Estimates for ideal, clean interfaces

Calculations on orthorhombic Ag2O3(010) with a body-centered cubic W(110) overlayer with ML-estimated r²SCAN+rVV10 (remark: this method failed a lab check: work of separation) yield an ideal work of separation of 8.65 J/m^2.
Calculations on orthorhombic BaPdS2(010) with a wurtzite CuI(10-10) overlayer with ML-estimated r²SCAN+rVV10 yield an ideal work of separation of 0.35 J/m^2.